Q: What does ML-r²SCAN with HSE06 band edges give for a missing barium atom (VBa) in monoclinic BaMnSe2 (#14) (in the growth limit that most favours this defect) (remark: further charges may be stable)?
A: The energy of formation for net charge 0 with the electron chemical potential at the VBM is 2.0 eV.

Task: estimate the ML-r²SCAN+rVV10 with HSE06 band edges result for substitutional sulfur on the arsenic site (SAs) in hexagonal K5AuAs2 (#194) (in the growth limit that most favours this defect) (remark: further charges may be stable).
Answer: energy of formation for net charge 0 with the electron chemical potential at the VBM 1.2 eV

Task: estimate the ML-r²SCAN with HSE06 band edges result for substitutional tantalum on the silicon site (TaSi) in monoclinic BaSi(PO4)2 (#12) (in the growth limit that most favours this defect) (remark: further charges may be stable).
Answer: energy of formation for net charge 0 with the electron chemical potential at the VBM 2.1 eV

Task: estimate the ML-r²SCAN+rVV10 with HSE06 band edges result for a missing hafnium atom (VHf) in monoclinic Hf2Cd3Ga2Ag4Te12 (#4) (in the growth limit that most favours this defect) (remark: further charges may be stable).
Answer: energy of formation for net charge 0 with the electron chemical potential at the VBM 1.7 eV

Q: What does ML-r²SCAN+rVV10 with HSE06 band edges give for a missing phosphorus atom (VP) in orthorhombic LaAgTe3P16 (#33) (in the growth limit that most favours this defect) (remark: further charges may be stable)?
A: The energy of formation for net charge 0 with the electron chemical potential at the VBM is 1.5 eV.

Task: estimate the ML-r²SCAN with HSE06 band edges result for a lithium antisite on the gold site (LiAu) in cubic Li3AuSeS (#199) (in the growth limit that most favours this defect) (remark: further charges may be stable).
Answer: energy of formation for net charge 0 with the electron chemical potential at the VBM 0.3 eV

Q: What does ML-r²SCAN with HSE06 band edges give for substitutional oxygen on the sulfur site (OS) in tetragonal Cu2MnGeS4 (#121) (in the growth limit that most favours this defect) (remark: further charges may be stable)?
A: The energy of formation for net charge 0 with the electron chemical potential at the VBM is 0.8 eV.

Q: What does ML-r²SCAN+rVV10 with HSE06 band edges give for substitutional carbon on the phosphorus site (CP) in tetragonal FrCaP (#129) (in the growth limit that most favours this defect) (remark: further charges may be stable)?
A: The energy of formation for net charge 0 with the electron chemical potential at the VBM is 2.9 eV.

Task: estimate the ML-r²SCAN with HSE06 band edges result for substitutional bromine on the oxygen site (BrO) in orthorhombic Li2GeO3 (#36) (in the growth limit that most favours this defect) (remark: further charges may be stable).
Answer: energy of formation for net charge 0 with the electron chemical potential at the VBM 3.0 eV

Task: estimate the ML-r²SCAN with HSE06 band edges result for substitutional rhenium on the molybdenum site (ReMo) in orthorhombic Cu2MoO4 (#70) (in the growth limit that most favours this defect) (remark: further charges may be stable).
Answer: energy of formation for net charge 0 with the electron chemical potential at the VBM 1.8 eV

Q: What does ML-r²SCAN with HSE06 band edges give for substitutional manganese on the calcium site (MnCa) in monoclinic ordered Sr0.2Ca0.8O (#12) (in the growth limit that most favours this defect) (remark: further charges may be stable)?
A: The energy of formation for net charge 0 with the electron chemical potential at the VBM is 0.6 eV.

Task: estimate the ML-r²SCAN with HSE06 band edges result for a nitrogen interstitial (N_i) in hexagonal BeCN2 (#185) (in the growth limit that most favours this defect) (remark: further charges may be stable).
Answer: energy of formation for net charge 0 with the electron chemical potential at the VBM 5.8 eV

Q: What does ML-r²SCAN+rVV10 with HSE06 band edges give for Si vacancy in RbSmSiS4 (P212121) (in the growth that favours it most) (remark: further charges may be stable)?
A: The energy of formation for net charge 0 with the electron chemical potential at the VBM is 1.8 eV.

Q: What does ML-r²SCAN with HSE06 band edges give for S vacancy in Ag2RhGaS4 (I-4) (in the growth that favours it most) (remark: further charges may be stable)?
A: The energy of formation for net charge 0 with the electron chemical potential at the VBM is 1.5 eV.

Q: What does ML-r²SCAN with HSE06 band edges give for interstitial H in MoC2 (I4/mmm) (in the growth that favours it most) (remark: further charges may be stable)?
A: The energy of formation for net charge 0 with the electron chemical potential at the VBM is 2.6 eV.

Task: estimate the ML-r²SCAN+rVV10 with HSE06 band edges result for substitutional lithium on the strontium site (LiSr) in cubic SrSe (#225) (in the growth limit that most favours this defect) (remark: further charges may be stable).
Answer: energy of formation for net charge 0 with the electron chemical potential at the VBM 1.5 eV